Estimated by a model fitted to DFT

[ML-predicted HSE06] HfZrO4 (Pc), first-neighbour pair formed by the Si-on-Hf substitution and Ta substituting for Zr, an ordered alloy: equilibrium binding energy at mid-gap = 0.33 eV
[ML-HSE06] wurtzite GaN, Al on Ga's site next to interstitial Ni: charge-conserving binding energy for Al_Ga(0) + Ni_i(+2) → Al_Ga–Ni_i(+2) = -0.02 eV
[ML-estimated HSE06] alpha-Al2O3 (R-3c), complex of Be at an Al site and Li replacing an Al atom: binding energy in the neutral charge state = 0.93 eV
[ML-predicted HSE06] 4H-SiC, Au on Si's site next to interstitial K: binding energy (positive if they attract) (Fermi level at mid-gap) = 1.26 eV
[ML-predicted HSE06] wurtzite AlN, Mo_Al-Sr_Al pair: E_B (neutral) = 2.96 eV
[ML-estimated HSE06] zinc-blende GaAs, gallium in place of one arsenic atom next to interstitial potassium: binding energy (positive if they attract) (Ga_As(0) + K_i(+1) → Ga_As–K_i(+1)) = 0.32 eV
[ML-HSE06] polar orthorhombic HfO2, H interstitial next to a Na interstitial: binding energy (positive if they attract) (H_i(-1) + Na_i(+1) → H_i–Na_i(0)) = 0.42 eV
[surrogate HSE06] diamond, Ru at a site normally held by C next to Si on the C sublattice: binding energy of the +2 complex = -0.56 eV